Properties predicted by machine learning for possibly hypothetical materials.

With ML-r2SCAN, we obtain for the (110) surface of Ho₂CoGe₂ [C2/m] a work function Φ of 2.98 eV. With ML-r2SCAN, we obtain for non-crystalline Y₂O₃-Al₂O₃-SiO₂-Ta₂O₅ (molar ratio 30.3:21.8:31.9:16) (remark: a learned potential made the glass) a formation energy of -3.31 eV/atom. Calculations on CdMn(CO₃)₂ [R3̄] with ML-r2SCAN+U and HSE06 yield a static dielectric constant ε_0 of 9.0. With ML-r2SCAN, we obtain for GeRuTe [P21/c] (remark: without LO-TO splitting) an ω_max(Γ) of 274 cm⁻¹. Calculations on amorphous As8Se83S9 with ML-r2SCAN+rVV10 (remark: a learned potential made the glass) yield a material density of 4.04 g cm⁻³. With ML-HSE06 + spin-orbit coupling, we obtain for the Hg₀.₃₁₂₅Mg₀.₆₈₇₅Se/AlAs₀.₃₇₅Sb₀.₆₂₅ heterojunction on InP(001) (remark: this method failed a lab check) a valence band lineup (first layer measured from the second layer) of -1.31 eV. With ML-r2SCAN with HSE06 band edges, we obtain for the CdTe(110)–HfZn₂ interface (remark: this method failed a lab check) an electron Schottky barrier of 0.05 eV. Calculations on La and Ge on each other's sites in LaIr6Ge6 [P6/mmm] (charge: 0) with ML-r2SCAN yield an energy cost of swapping two nearby atoms of 3.05 eV. With ML-r2SCAN+rVV10, we obtain for FeTe₂ [C2/m] a mean linear CTE at 300 K of 15.6 10⁻⁶/K. Calculations on the (001) surface of ReGe [P1̄] with ML-RPBE yield a DFT-RPBE adsorption energy E_ads of Cl of -0.81 eV. Calculations on the interchange of one Sr atom and one Sn atom in SrSnO₃ [Pnma] (charge: 0) with ML-r2SCAN yield an energy cost of swapping two nearby atoms of 4.17 eV. Calculations on the Al(I) alloy at 700 K with ML-r2SCAN yield an intergranular segregation free energy of -1.77 eV. Calculations on the (001) surface of Co₃Sn₄Pd₁₈ [Cm] with ML-r2SCAN yield a surface formation energy of 1.39 J/m^2. Calculations on BeGeSi₂As₂ [Cmc2₁] with ML-r2SCAN yield a r2SCAN-calculated ε_inf of 11.5. Calculations on non-crystalline HfO₂-Ta₂O₅-TiO₂-B₂O₃ (molar ratio 86.5:6.5:5.4:1.6) with ML-r2SCAN with HSE06's shift (remark: a learned potential made the glass; this method failed a lab check) yield a predicted optical gap E_opt from Tauc extrapolation of 4.65 eV. With an ML model of a learned potential, we obtain for non-crystalline Al₂O₃-SiO₂-TiO₂ (molar ratio 43.9:47.5:8.6) a mass density ρ_m of 2.66 g cm⁻³. Calculations on a-Co₇₅Ta₁₀In₈Nb₇ with ML-r2SCAN (remark: a learned potential made the glass) yield a formation energy of 0.11 eV/atom. Calculations on a-Co₃₉Fe₃₃B₂₄P₄ with ML-r2SCAN (remark: a learned potential made the glass) yield a material density of 7.64 g cm⁻³. Calculations on Mg2SeS [P-6m2] with ML-r2SCAN yield an effective mass of electrons of 0.37 m₀. With ML-r2SCAN, we obtain for the (112) surface of NbO(PO₄) [C2/m] a surface formation energy of 0.93 J/m^2. With ML-r2SCAN+rVV10, we obtain for the (010) surface of CuBe₂NSe₄ [Pmn2₁] an ionization potential (IP) of 5.24 eV. With ML-r2SCAN+rVV10, we obtain for C₁₁H₆ClN₄S₃Re [P1̄] a predicted electronic band gap of 1.24 eV. With ML-r2SCAN+rVV10, we obtain for P42/mnm RuO2(100) on P-4m2 CdZnTe2(100) [zincblende (110)] (remark: this method failed a lab check) a work of interfacial separation of 0.78 J/m^2. With ML-r2SCAN+rVV10, we obtain for non-crystalline ZnO-Ga₂O₃-In₂O₃ (15.8 mol% Ga₂O₃ and 10.8 mol% In₂O₃, balance ZnO) (remark: a learned potential made the glass) a Young's modulus E of 97 GPa. With ML-r2SCAN, we obtain for the interchange of one Cr atom and one Ni atom in NiCr₂Se₄ [C2/m] (charge: 0) an energy cost of swapping two nearby atoms of 0.32 eV. Calculations on TiS on GaAs(110) with ML-r2SCAN yield a specific interface energy γ_i of 0.95 J/m^2. With ML-r2SCAN with HSE06 band edges, we obtain for Ta2AlC on InGaP2(110) (remark: this method failed a lab check) an electron Schottky barrier of 0.55 eV. With ML-r2SCAN0, we obtain for AuSbO₄ [Cc] a high-frequency relative permittivity of 4.53. Calculations on β-Al1.5In0.5O3/β-Al0.75In0.25GaO3 on β-Al0.25Ga1.75O3(010) with an ML model of a dielectric-dependent hybrid + spin-orbit coupling (remark: this method failed a lab check) yield a conduction band lineup (second layer measured from the first layer) of -0.28 eV. Calculations on Sb₃H₅RaN₂O₅ [Pnnm] with ML-HSE06 yield a predicted electronic band gap of 3.77 eV. Calculations on Ni replacing Be in BeZnCd₄Te₄Se₂ [Cmc2₁] (under the most favorable growth conditions for the defect) with ML-r2SCAN+rVV10 with HSE06 band edges (remark: further charges may be stable) yield a formation energy ΔE_f with the Fermi level at the center of the bandgap of 0.62 eV. Calculations on Na₄SnTe₄ [P4̄2₁c] with ML-HSE06 yield a predicted electronic band gap of 1.69 eV.